# Values estimated by a neural network for known or invented materials

When Ta2Be (I4/mcm, tetragonal) is calculated with ML-DFT-PBEsol, the predicted Eg is 0.00 eV.
When WCa on amorphous SiO2 is calculated with ML-DFT (r2SCAN) (remark: a learned potential made the glass), the rigid work of separation is 2.62 J/m².
When amorphous Ge54Si32Zn14 oxynitride with 28% N is calculated with ML-r2SCAN+rVV10 (remark: a learned potential made the glass), the mass density (ρ) is 3.89 g/cm^3.
We ran ML-r2SCAN+rVV10 on amorphous Hf45B27Si14Zn14 oxide (remark: a learned potential made the glass) and found that its mass density (ρ) is 6.25 g/cm^3.
We ran ML-hybrid DFT (HSE06) on Tl3Pu2HfS6 (C2/m, monoclinic) and found that its predicted Eg is 0.00 eV.
When a Lu3Ni/a-HfO2 stack is calculated with ML-DFT (r2SCAN) (remark: a learned potential made the glass), the rigid work of separation is 3.96 J/m².
We ran ML-DFT (r2SCAN) on Rh4IrCu3 (P4/mmm, tetragonal) and found that its B0 is 236 GPa.
We ran ML-r2SCAN+rVV10 with HSE06 band edges on a Cu interstitial defect (Cu_i) in zinc aluminum telluride (I-4, tetragonal) (in the growth that favours it most) (remark: further charges may be stable) and found that its defect formation enthalpy with the Fermi energy at midgap is 1.09 eV.